Estimates, from a fitted model

Columns: ML-estimated coefficient of thermal expansion [×10⁻⁶ K⁻¹]; ML-estimated bulk modulus [GPa]
Ti$_4$InN$_3$ = 9.7 210
Ba$_3$GeGa$_{10}$O$_{20}$ (space group C2/m) = 7.9 110
Br4KRu = 31.2 13
IF$_3$ (space group P2$_1$/c) = 35.1 13
HfHgHBr$_6$Cl = 28.0 11
CaZrCl$_6$ = 21.8 13
Ba$_{0.77}$Ge$_{0.23}$Te = 16.1 31
KYCF$_6$ = 25.4 31
Ta2Se9Pb3 = 15.2 33
Sm$_2$MgO$_4$ = 10.9 140
CSeO2 = 29.8 12
TiSi$_{0.93}$O$_{0.07}$ = 10.4 150
Co$_{0.75}$Zn$_{0.25}$O = 12.2 170
Co$_{0.71}$Zn$_{0.29}$O = 11.9 170
Ce3Mo4 = 8.6 80
Ta$_3$Si = 6.3 210
Dy$_{0.1}$Zr$_{0.9}$C$_{0.96}$ = 6.9 210
Gd$_{1.3}$La$_{0.7}$O$_3$ = 11.4 130
Mg3Al2Si6O18 = 2.3 160
CsGaSi2S6 = 15.3 24
Al0.4Sc0.6N = 7.7 200
EuBe2P2 = 9.7 71
GdErO3 = 9.1 150
KNaO (space group C2/m) = 29.1 40